# A fitted model's guesses for materials that may not exist (not simulated directly)

ML-r2SCAN run on H2Pd3(10-17) [R-3c] finished: surface energy = 1.04 J/m2
ML-r2SCAN run on Na3VSe4 [Pnma], (010) surface finished: ionization energy = 4.89 eV
ML-r2SCAN run on CuSe3SrY [Cmcm] finished: electronic permittivity = 6.70
ML-r2SCAN+rVV10 run on ZnGa2As2 [R3m] finished: energy of formation = -0.27 eV/atom